# ML estimates (not simulated directly)

crystal  symmetry  case  functional  remark  (+/0) charge transition level above the VBM [eV]
calcium thiocyanate (Ca(SCN)2)  #15  vanadium incorporated on the Ca sublattice  ML-HSE06  further charges may be stable  1.22